# Estimates from a network trained on simulations for materials that may not exist (not simulated directly)

[ML-r2SCAN+rVV10] cubic NbO(100)/orthorhombic NdRhO3(100) (remark: this method failed a lab check): work of separation = 4.43 J/m2
[ML-r2SCAN+rVV10] rhombohedral RbLaS2(0001)/cubic TiN(100) (remark: this method failed a lab check): work of separation = 0.20 J/m2
[ML-r2SCAN+rVV10] hexagonal PdTe(10-11)/rhombohedral BaGeF6(10-10) (remark: this method failed a lab check): work of separation = 0.25 J/m2
[ML-r2SCAN+rVV10] F-43m ZnTe(110) on I-42d CuGaS2(101) (remark: this method failed a lab check): work of separation = 0.47 J/m2
[ML-r2SCAN+rVV10] cubic Rb2O(111)/post-perovskite CaPtO3(010) (remark: this method failed a lab check): work of separation = 1.86 J/m2
[ML-r2SCAN+rVV10] orthorhombic P(010)/ilmenite-type CaSnO3(0001) (remark: this method failed a lab check): work of separation = 0.34 J/m2
[ML-r2SCAN+rVV10] InSe(0001) (P6_3/mmc)/cubic RuGe(100) (remark: this method failed a lab check): work of separation = 0.76 J/m2
[ML-r2SCAN+rVV10] P4/mmm Sr2Nb5O9(001) on I4/mmm In(001) (remark: this method failed a lab check): work of separation = 0.96 J/m2
[ML-r2SCAN+rVV10] P21/c Pt5Se4(001) on P63/mmc WS2(0001) (remark: this method failed a lab check): work of separation = 0.35 J/m2
[ML-r2SCAN+rVV10] cubic TaN(100)/cubic Ca3SnO(110) (remark: this method failed a lab check): work of separation = 0.94 J/m2
[ML-r2SCAN+rVV10] cubic LaZn(110)/cubic Ge(111) (remark: this method failed a lab check): work of separation = 2.33 J/m2
[ML-r2SCAN+rVV10] fcc Co(110)/A15 Nb3Au(100) (remark: this method failed a lab check): work of separation = 4.71 J/m2
[ML-r2SCAN+rVV10] orthorhombic CoB(001)/orthorhombic Si2N2O(100) (remark: this method failed a lab check): work of separation = 2.86 J/m2
[ML-r2SCAN+rVV10] P4/nmm SrHCl(001) on R-3 Ba2BiSbO6(01-12) (remark: this method failed a lab check): work of separation = 0.27 J/m2
[ML-r2SCAN+rVV10] hexagonal TaB2(10-11)/tetragonal Mo2B(001) (remark: this method failed a lab check): work of separation = 4.98 J/m2
[ML-r2SCAN+rVV10] R-3c Ga2O3(0001) on P-4m2 AlGaAs2(001) [zincblende (100)] (remark: this method failed a lab check): work of separation = 1.39 J/m2